a CuAu(101) coating on BN(0001) (layered boron nitride type) was studied in ML-r²SCAN+rVV10 with HSE06 band edges, where its barrier height Φ<sub>Bn</sub> equals 3.5 eV.
a Zn(0001) coating on orthorhombic perovskite-type SrHfO<sub>3</sub>(001) was studied in ML-r²SCAN+rVV10 with HSE06 band edges, where its barrier height Φ<sub>Bn</sub> equals 2.0 eV.
Re(0001) on Sr-ended SrSnO3(010) (orthorhombic perovskite structure) was studied in ML-r²SCAN+rVV10 with HSE06 band edges, where its barrier height Φ<sub>Bn</sub> equals 0.1 eV.
Within ML-r²SCAN+rVV10 with HSE06 band edges, a Tl(0001) coating on Si-terminated X1 oxyorthosilicate-type La<sub>2</sub>SiO<sub>5</sub>(010) is found to have a barrier height Φ<sub>Bn</sub> of 2.0 eV.